Learned estimates of DFT results for possibly hypothetical materials

We ran ML-DFT (r2SCAN) on tetragonal SmLa5Ni4 (P4/mmm) and found that its 633 nm reflectance is 54.6 %. When Pu7O12 (Im-3) is calculated with ML-r2SCAN+U, the 633 nm reflectance is 13.0 %. When trigonal Hf3YN2 (P-3m1) is calculated with ML-DFT (r2SCAN), the 633 nm reflectance is 44.2 %. When Sr2Ca6Pd (Fm-3m) is calculated with ML-DFT (r2SCAN), the 633 nm reflectance is 72.2 %. We ran ML-DFT (r2SCAN) on Sr2AgIn3Ga4 (P-4m2) and found that its 633 nm reflectance is 58.4 %. When Ag2GaAl (Pmm2) is calculated with ML-DFT (r2SCAN), the 633 nm reflectance is 75.3 %. When orthorhombic Ba2PtTa3 (Fmmm) is calculated with ML-DFT (r2SCAN), the 633 nm reflectance is 49.5 %. When tetragonal BaSr2AuGa (P4/nmm) is calculated with ML-DFT (r2SCAN), the 633 nm reflectance is 60.1 %. When tetragonal SnTaGaZn (P4mm) is calculated with ML-DFT (r2SCAN), the 633 nm reflectance is 55.1 %. When cubic Ga2Sn (Fd-3m) is calculated with ML-DFT (r2SCAN), the 633 nm reflectance is 92.8 %. We ran ML-DFT (r2SCAN) on tetragonal TiNb5In2 (P-4m2) and found that its 633 nm reflectance is 58.4 %. When tetragonal Sc2Pt4Zn3P (P-4m2) is calculated with ML-DFT (r2SCAN), the 633 nm reflectance is 56.9 %. We ran ML-DFT (r2SCAN) on hexagonal Mg3Fe4Sn2 (P-62m) and found that its 633 nm reflectance is 56.3 %. When orthorhombic BaZr2S4 (Cmcm) is calculated with ML-DFT (r2SCAN), the 633 nm reflectance is 26.5 %. We ran ML-DFT (r2SCAN) on hexagonal Sr2Co6Ge3 (P-62m) and found that its 633 nm reflectance is 54.5 %. We ran ML-DFT (r2SCAN) on monoclinic Y2Mg3Ga2 (C2/m) and found that its 633 nm reflectance is 57.4 %. We ran ML-DFT (r2SCAN) on Nd3Mg6Ga6Pd5 (Cmmm) and found that its 633 nm reflectance is 61.6 %. We ran ML-DFT (r2SCAN) on tetragonal Zr5Co4Sn (P4/mmm) and found that its 633 nm reflectance is 50.2 %. We ran ML-DFT (r2SCAN) on orthorhombic SrScNi (Immm) and found that its 633 nm reflectance is 53.0 %. When Mn6In2PF (Fm-3m) is calculated with ML-DFT (r2SCAN), the 633 nm reflectance is 51.5 %. We ran ML-DFT (r2SCAN) on orthorhombic Ra3TaGa2Rh2 (I222) and found that its 633 nm reflectance is 47.6 %. We ran ML-DFT (r2SCAN) on trigonal LaSc2P3 (P-3m1) and found that its 633 nm reflectance is 38.8 %. When monoclinic Ni5Zn (C2/m) is calculated with ML-DFT (r2SCAN), the 633 nm reflectance is 67.7 %. When NaCl-type neodymium monotelluride is calculated with ML-r2SCAN+rVV10, the 633 nm reflectance is 40.5 %.